{"formula": "Sr2Cu(BO3)2", "sg": "C2/m", "xc": "ML-r2SCAN and HSE06", "electronic permittivity": 3.08}